Predictions of a model fitted to DFT for materials that may not exist (not simulated directly)

formula & symmetry & system & functional & remark & result \\
\hline
Cs6Na3InSb4 & P63/mmc & Cs on Na's site & ML-r2SCAN+rVV10 with HSE06 band edges & further charges may be stable & E(0/+) - E$_{VBM}$ 0.15 eV \\
monoclinic ordered Sr$_{0.125}$Ca$_{0.875}$Ge$_2$O$_5$ & C2 & - & ML-hybrid DFT (HSE06) & - & E$_f$ -2.14 eV per atom \\
monoclinic BeZnSiN$_2$O & C2/m & Zn-site vanadium & ML-DD-RSH-CAM & further charges may be stable & E(−/0) - E$_{VBM}$ 5.20 eV \\
triclinic C$_{12}$H$_{14}$O$_3$ & P$\bar{1}$ & - & ML-DD-r2SCANH with spin-orbit coupling & - & predicted band gap E$_g$ 5.99 eV \\
orthorhombic La$_4$MnIn$_4$Sn$_4$ & Pmm2 & (011) face & an ML model of the study of adsorption in HSE06+D4 (starting from r2SCAN's structures) & - & energy of adsorption of H$_2$O from the D4-corrected HSE06 hybrid functional -0.90 eV \\
cubic Be$_4$ON$_2$ & Fm$\bar{3}$c & - & ML-DFT (r2SCAN) & - & predicted band gap E$_g$ 5.04 eV \\
triclinic Be$_5$CN$_2$ & P1 & - & ML-r2SCAN+rVV10 & - & predicted band gap E$_g$ 2.26 eV \\
amorphous As81Ta19 oxynitride with 21% N & - & - & ML-hybrid DFT (HSE06) & a learned potential made the glass & predicted energy gap including band tails 3.27 eV \\
rhombohedral CsBe$_2$(BO$_3$)F$_2$ & R32 & temperature: 300 K & ML-DFT (r2SCAN) & - & lattice thermal conductivity without isotope scattering 3.4 W/(m K) \\
BN(0001) (P6$_3$/mmc)/BeF$_2$(10$\bar{1}$0) (P3$_1$21) stack & - & - & ML-r2SCAN+rVV10 with HSE06 band edges & - & E$_v$(film) - E$_v$(substrate) 5.61 eV \\
Pnma Sb2Se3(100) on Pnma BaCu2S2(100) & - & - & ML-r2SCAN+rVV10 & this method failed a lab check & work of interfacial separation 0.68 J m⁻² \\
V$_2$MoO$_8$(010) (Cmm2)/ZrO$_2$(110) (P2$_1$/c) stack & - & - & ML-r2SCAN+rVV10 & this method failed a lab check & work of interfacial separation 1.44 J m⁻² \\
In$_{0.625}$Ga$_{0.375}$As$_{0.25}$P$_{0.75}$/Al$_{0.3125}$In$_{0.6875}$As heterojunction on a (001) In$_{0.5}$Al$_{0.5}$As substrate & - & - & ML-HSE06+SOC & this method failed a lab check & E$_c$(second layer) - E$_c$(first layer) -0.02 eV \\
amorphous Zn52Si22W14Ag12 oxide & - & - & ML-r2SCAN+rVV10 & a learned potential made the glass & gravimetric density 5.36 g/cm^3 \\
amorphous Si68Ge18Ca7Al7 oxide & - & - & ML-r2SCAN+rVV10 & a learned potential made the glass & modulus of elasticity in tension 63 GPa \\
LaRh$_2$/Si(111) stack, with Se segregated at the interface & - & - & ML-r2SCAN with HSE06 band edges & this method failed a lab check & n-type Schottky barrier 0.54 eV \\
orthorhombic N$_2$Ni$_3$Ga$_5$ & Ibam & (121) face & ML-RPBE & - & *OH adsorption energy ΔE from RPBE -0.17 eV \\
RbPOF4 & P21/c & - & ML-DFT (r2SCAN) & - & predicted band gap E$_g$ 6.97 eV \\
cubic Au & Fm$\bar{3}$m & dilute Mn dopant & ML-DFT (r2SCAN) & - & solution energy E$_{sol}$ (elemental solute reference) -0.88 eV \\
1L-MoSe$_2$ supported on TaC(100) & - & - & ML-r2SCAN+rVV10 with HSE06 band edges & this method failed a lab check & n-type Schottky barrier 0.30 eV \\
monoclinic MgNiF$_5$ & C2/c & - & ML-r2SCAN+U and HSE06 & - & ε$_∞$ 2.46 \\
film of Tl(0001) on ThO$_2$(111) & - & - & ML-r2SCAN+rVV10 with HSE06 band edges & - & n-type Schottky barrier 2.25 eV \\
1L-InSe supported on Sb(01$\bar{1}$2) & - & - & ML-r2SCAN+rVV10 & - & ideal work of separation (unrelaxed) 0.30 J m⁻² \\
Ta2ZnPd3Se9 & Pbam & - & ML-DFT (r2SCAN) & - & average lattice thermal conductivity κ$_L$ at 300 K without isotope scattering (Boltzmann transport equation, r2SCAN) 6.0 W/(m K) \\